Estimates, from a fitted model

For each compound: ML-estimated coefficient of thermal conductivity [W/(cm K)]; ML-estimated thermal expansion coefficient α [10⁻⁶/K]
lutetium iron oxide Lu3Fe5O12 | 0.058 8
Zn3Bi2S2 | 0.0127 13
Al2Pd | 1.00 11
CoVO | 0.078 11
MnPS1.2N1.8 | 0.056 9
Ba2Ge0.1Si0.9 | 0.0060 17
In4Sb3P | 0.0469 5.3
cesium sodium cobalt fluoride CsNa2Co3F11 | 0.0199 19